Estimates for ideal, clean interfaces

crystal, theory, remark, work of separation [J m⁻²]
film of C49 ZrSi2(001) on fcc Th(100), ML-predicted r2SCAN+rVV10, -, 2.66
film of body-centered tetragonal In(110) on fcc Pt(100), ML-predicted r2SCAN+rVV10, -, 3.85
film of bcc W(100) on C15 ZrW2(111), ML-predicted r2SCAN+rVV10, -, 5.74
film of cubic ThN(100) on rock-salt PaN(100), ML-predicted r2SCAN+rVV10, -, 3
film of tetragonal TiAl3(001) on tetragonal BiOF(001), ML-predicted r2SCAN+rVV10, this method failed a lab check: work of separation, 1.53
film of hexagonal Zr3Al3C5(0001) on monoclinic LuTaO4(010), ML-predicted r2SCAN+rVV10, this method failed a lab check: work of separation, 1.66
film of tetragonal Co2B(101) on fcc Ag(110), ML-predicted r2SCAN+rVV10, -, 2.44
film of tetragonal WB(001) on zircon-type HfSiO4(100), ML-predicted r2SCAN+rVV10, this method failed a lab check: work of separation, 1.19
film of trigonal BaMg2As2(0001) on cubic AlAs(111)B, ML-predicted r2SCAN+rVV10, -, 1.29
film of cubic Ir(110) on hexagonal TaB2(10-11), ML-predicted r2SCAN+rVV10, -, 4.55
film of fcc Cu(110) on pyrite-type PdAs2(100), ML-predicted r2SCAN+rVV10, -, 2.22
film of hexagonal ZnS(0001)A [4H polytype] on hexagonal Li3P(0001), ML-predicted r2SCAN+rVV10, -, 0.61
P63/mmc Nb2GaC(0001) on P63mc CdSe(10-10), ML-predicted r2SCAN+rVV10, this method failed a lab check: work of separation, 2.22
Bi(0001) on a B-terminated ScB2(0001) substrate, ML-predicted r2SCAN+rVV10, "this method has passed no lab check, and failed one on pairs that react", 1.57
CuPd(110) on C(111) (diamond structure), ML-predicted r2SCAN+rVV10, this method failed its lab check, 1.83
P42/mnm MoO2(100) on R-3m PdCoO2(0001), ML-predicted r2SCAN+rVV10, -, 2.38
film of cubic La(111) on tetragonal SnO(001), ML-predicted r2SCAN+rVV10, this method failed a lab check: work of separation, 0.93
P63/mmc Zr(0001) on P-42m AgIn5Se8(001), ML-predicted r2SCAN+rVV10, this method failed a lab check: work of separation, 2.65
Ag(001) on a Ca-terminated CaTiO3(010) substrate, ML-predicted r2SCAN+rVV10, this method failed a lab check: a work of adhesion's change between two substrates, 0.72
film of hexagonal PtSn(10-10) on orthorhombic FeB(210), ML-predicted r2SCAN+rVV10, -, 1.88
film of cubic MgAu(100) on tetragonal Ba2ZrO4(001), ML-predicted r2SCAN+rVV10, this method failed a lab check: work of separation, 0.97
film of monoclinic Ga2Se3(010) on cubic CuBr(110), ML-predicted r2SCAN+rVV10, -, 0.79
film of rutile RuO2(101) on hexagonal Tc(10-10), ML-predicted r2SCAN+rVV10, -, 3.89
film of cubic TbHg(100) on hexagonal YCu5(0001), ML-predicted r2SCAN+rVV10, -, 2.87